# A fitted model's guesses for real and hypothetical materials

| Compound | Space group | Theory | Result |
|---|---|---|---|
| Cr₄Zn₃Ta₂Sc₃ | P6/mmm | ML-r²SCAN | imaginary part of the interband dielectric function at 1.5 eV 29.5 |
| Ag2RhI5 | Cmcm | ML-r²SCAN shifted to the HSE06 gap | long-wavelength refractive index 2.78 |
| AlMoScHf | F4̄3m | ML-r²SCAN | electrical resistivity times electron MFP 23.9 ×10⁻¹⁶ Ω m² |
| Ce2ON2 | I4/mmm | ML-r²SCAN | me* (∥ ab) 15.5 m0 |